The following values are all machine-learning estimates of the named functional's results, rather than calculations or measurements. Some random noise has been added.

For the Ir2Si (Co2Si type)/SiGe(001) heterointerface hosting one P atom in place of a host Si atom (remark: an idealized interface), the dopant segregation energy at the surrogate r2SCAN level of theory is -0.9 eV.
Method: surrogate r2SCAN; property: segregation energy; structure: the Zn-on-Ge substitution in the interfacial region of VGe2/Ge(110) (remark: an idealized interface); value: -0.8 eV.
The value we adopt for the surrogate r2SCAN best-site segregation energy of Zn substituting for Si at the interface between Ti and Si(110) (remark: an idealized interface) is about -1.83 eV.
According to surrogate r2SCAN, the segregation energy (minimum dopant energy over interface sites minus its energy within the semiconductor) for one Zr atom in an interstitial position placed at the Y2In (relaxed from COD 1539401)-on-Si(111) interface (remark: an idealized interface) equals -2.7 eV.
For the interfacial segregation energy (energy at the preferred interface site, taking the semiconductor interior as zero) for the Zn_i defect at an interface site in the amorphous CaO/Si(001) stack (remark: an idealized interface; a learned potential made the glass), the surrogate r2SCAN value is about -2.88 eV.
Surrogate r2SCAN | one Mn atom in an interstitial position at the interface between LaGa2 and Si(001) (remark: an idealized interface) | segregation energy | about -1.7 eV
